The following values are all machine-learning estimates of the named functional's results, rather than calculations or measurements. Some random noise has been added.

Estimated HSE06 | a defect pair in monoclinic ZrO2 with a single Hf atom replacing Zr next to substitutional N on the O site | binding energy (separated minus paired, all defects neutral) | about 0.4 eV
With exchange and correlation described by estimated HSE06, the binding energy (energy released when two neutral defects form a neutral pair) for a single Li interstitial and the La-on-Ge substitution side by side in Ge (Fd-3m) is 1.79 eV.
For the association energy (energy released on pairing, with all species neutral) for a single F interstitial and the Co-on-Ce substitution on neighbouring sites in CeO2, the estimated HSE06 value is 1.0 eV.
The estimated HSE06 number for the pairwise binding energy of the 1NN complex of interstitial B with an interstitial C atom in ZnSe (remark: all defects neutral) is 4.7 eV.
At the estimated HSE06 level, the defect-pair binding energy (all species neutral, positive for attraction) for the Ta interstitial paired with interstitial vanadium at nearest-neighbour distance in α-Al2O3 is about 1.1 eV.
Density functional theory with estimated r2SCAN puts the interface segregation energy (referenced to the dopant inside the semiconductor, negative if the best interface site attracts it) for a single Nb interstitial at the boundary between Si(001) and a film of BaGe6 (remark: an idealized interface) at -2.2 eV.
Method: estimated r2SCAN+rVV10; property: work of separation (relaxed separated slabs minus the joined interface, per unit area, with the impurity on its preferred side); structure: the Cu(001)/Mo2N(001) (anti-anatase structure) junction incorporating a sheet density of 4.4e14 C atoms per cm² (remark: this method has passed no lab check, and failed one on pairs that react); value: about 2.4 J/m2.
For B at an interstitial site at the HfIr3/Si(001) interface (remark: an idealized interface), the bulk-to-interface segregation energy at the estimated r2SCAN level of theory is -3.10 eV.
We consider an extra Pd atom between lattice sites sitting between the Ni2Si (Co2Si type) film and the Ge(110) surface (remark: an idealized interface), for which the estimated r2SCAN segregation energy (dopant energy at the best interface site minus that inside the semiconductor) is -1.4 eV.
